Estimated by a model fitted to DFT

Q: What does surrogate r2SCAN+rVV10 give for Amm2 BaTiO₃ (010) on a F-43m BeS (110) substrate?
A: The work of separation is 1.2 J m-2.

Q: What does surrogate r2SCAN+rVV10 give for P6/mmm NbB2(10-11) on Fm-3m Ni(110)?
A: The work of separation is 3.6 J m-2.

Task: estimate the surrogate r2SCAN+rVV10 result for P6₃/mmc Zr (0001) on a Pm-3n V₃Sn (111) substrate.
Answer: work of separation 4 J m-2

Q: What does surrogate r2SCAN+rVV10 give for I4/mcm Mo₂B (001) on a Cmcm YGe (001) substrate?
A: The work of separation is 2.8 J m-2.

Task: estimate the surrogate r2SCAN+rVV10 result for Al₃Sc (111) on a Mg-terminated KMgF₃ (001) (cubic perovskite type) substrate (remark: this method failed a lab check: a work of adhesion's change between two substrates).
Answer: work of separation 0.6 J m-2

Task: estimate the surrogate r2SCAN+rVV10 result for La(001) on B-ended Mo2B(001) (CuAl2 structure) (remark: this method has passed no lab check, and failed one on pairs that react).
Answer: work of separation 2.9 J m-2

Q: What does surrogate r2SCAN+rVV10 give for Y (0001) on a BaWO₄ (001) (scheelite type) substrate (remark: this method failed a lab check: a work of adhesion's change between two substrates)?
A: The work of separation is 1.3 J m-2.

Q: What does surrogate r2SCAN+rVV10 give for Cmcm TiSi₂ (021) on a P2₁/m NbSe₃ (10-1) substrate?
A: The work of separation is 0.7 J m-2.

Q: What does surrogate r2SCAN+rVV10 give for R-3m KNdS₂ (10-14) on a F-43m GaSb (100) substrate?
A: The work of separation is 0.7 J m-2.

Task: estimate the surrogate r2SCAN+rVV10 result for Pm-3m LaCd (111) on a C2/m Pt₃Si (110) substrate.
Answer: work of separation 3.3 J m-2

Task: estimate the surrogate r2SCAN+rVV10 result for Cmcm LaRh (001) on a P-3m1 HfSe₂ (0001) substrate (remark: this method failed a lab check: work of separation).
Answer: work of separation 1.1 J m-2

Task: estimate the surrogate r2SCAN+rVV10 result for Pm-3m ScRh₃ (100) on an I4/m Ti₅Se₄ (100) substrate.
Answer: work of separation 2.8 J m-2

Task: estimate the surrogate r2SCAN+rVV10 result for Pm-3m ZrRu (111) on an Im-3m Ta (111) substrate.
Answer: work of separation 6.6 J m-2

Q: What does surrogate r2SCAN+rVV10 give for Ce (111) on a MgWO₄ (−111) (wolframite type) substrate (remark: this method failed a lab check: a work of adhesion's change between two substrates)?
A: The work of separation is 2.4 J m-2.

Task: estimate the surrogate r2SCAN+rVV10 result for Cmcm YGe₃ (001) on a P-6m2 TaN (10-11) substrate.
Answer: work of separation 3.1 J m-2

Task: estimate the surrogate r2SCAN+rVV10 result for P4/nmm SrTiN₂ (001) on an I4/m Ba₂CaWO₆ (110) substrate.
Answer: work of separation 1 J m-2